Machine-learning estimates, not calculations

surrogate r2SCAN+rVV10 gives Cmcm Nb2B3(010) on Pnma Sr3SiO(010) (remark: this method failed a lab check: work of separation) an interfacial work of separation of 1.32 J m⁻².

surrogate r2SCAN+rVV10 gives P-6m2 MoP(10-11) on F-43m ErNiSb(110) (remark: this method failed a lab check: work of separation) an interfacial work of separation of 2.84 J m⁻².

surrogate r2SCAN+rVV10 gives P63/mmc Ru(10-10) on Pm-3m NbIr3(100) an interfacial work of separation of 6.16 J m⁻².

surrogate r2SCAN+rVV10 predicts that an Al(100)/ZrSi2(010) junction has an interfacial work of separation of 2.73 J m⁻².

surrogate r2SCAN+rVV10 gives a β-W(110)/LaSb5O12(10-14) junction (remark: this method failed a lab check: work of separation) an interfacial work of separation of 3.08 J m⁻².

surrogate r2SCAN+rVV10 gives a Pm(0001)/SiC(111)B [F-43m] junction (remark: this method failed a lab check: work of separation) an interfacial work of separation of 4.13 J m⁻².

surrogate r2SCAN+rVV10 predicts that a CoPt(101)/TlSe(100) junction (remark: this method failed a lab check: work of separation) has an interfacial work of separation of 1.54 J m⁻².

surrogate r2SCAN+rVV10 predicts that a TaO2(110)/FeNi(001) junction has an interfacial work of separation of 2.27 J m⁻².

surrogate r2SCAN+rVV10 predicts that a MgGeP2(110)/HgCdO2(100) junction has an interfacial work of separation of 1.5 J m⁻².

surrogate r2SCAN+rVV10 predicts that a hexagonal NbN(10-10)/Ti2GaC(0001) junction has an interfacial work of separation of 4.6 J m⁻².

surrogate r2SCAN+rVV10 gives a cubic CdSe(110)/NaO(10-10) junction an interfacial work of separation of 1.09 J m⁻².

surrogate r2SCAN+rVV10 gives Fm-3m LaH2(111) on Fm-3m Ni(100) an interfacial work of separation of 2.83 J m⁻².